Machine-learning estimates for materials that may not exist.

We ran ML-r2SCAN+rVV10 with HSE06 band edges on the GaN(112̄0) (wurtzite structure)–Pd(111) interface and found that its Schottky barrier to the conduction band is 1.61 eV.
We ran ML-r2SCAN meta-GGA on Ta₇Al₄B₂Mo₄ (P4/nmm) and found that its electron-phonon resistivity at 300 K is 51 uOhm cm.
When Bi₂Te₂O₇ (C2/m) is calculated with ML-HSE06 hybrid DFT (remark: without LO-TO splitting), the top zone-centre optical mode is 773 cm^-1.
We ran ML-r2SCAN meta-GGA on NbTe4Mo2Rh (P21/c) and found that its plasma energy is 1.43 eV.
When Hg₃PBr₃ (Pm) is calculated with ML-HSEsol, the static k value is 13.8.
When Ti₃AlC₂/InAs(001) is calculated with ML-r2SCAN with HSE06 band edges (remark: this method failed a lab check), the Schottky barrier to the conduction band is -0.50 eV.
We ran ML-r2SCAN+rVV10 on CsLiBaCl₄ (P2₁/m) and found that its average electron effective mass is 0.60 m0.
We ran ML-r2SCAN+U on Ga₃GeBiO₇ (Fddd) (remark: without LO-TO splitting) and found that its top zone-centre optical mode is 824 cm^-1.
We ran ML-r2SCAN+rVV10 on a (011) slab of Li₂LaIn₃AgI₉ (P2₁/c) and found that its ionization potential is 5.59 eV.
We ran an ML model of a learned potential on amorphous Sb oxynitride with 32% N and found that its ρ_mass is 5.08 g/cm3.
When amorphous 81SiO₂-15.5Al₂O₃-3.6La₂O₃ (mol%) is calculated with ML-r2SCAN with HSE06's shift (remark: a learned potential made the glass; this method failed a lab check), the predicted optical gap E_opt from Tauc extrapolation is 6.74 eV.
We ran ML-r2SCAN+rVV10 with HSE06 band edges on Pmn21 Cu2HgSiS4(010) on P-4m2 AlGaAs2(100) [zincblende (110)] and found that its valence band step from AlGaAs₂ to Cu₂HgSiS₄ is -0.61 eV.